Surrogate-model predictions

At the ML-HSE06 level, interstitial Cl next to interstitial Ni in alpha-Al2O3 in R-3c shows a binding energy Eb (neutral pair from neutral constituents, positive if bound) of 1.06 eV.